Machine-learning estimates for known or invented materials (not calculations)

ML-r2SCAN+rVV10 run on non-crystalline (Hf0.53Si0.24Zr0.23)O2 (remark: a learned potential made the glass) finished: energy of formation ΔE_f = -3.51 eV/atom
ML-r2SCAN+rVV10 run on non-crystalline IGO (Ga:In = 67:33) (remark: a learned potential made the glass) finished: energy of formation ΔE_f = -1.93 eV/atom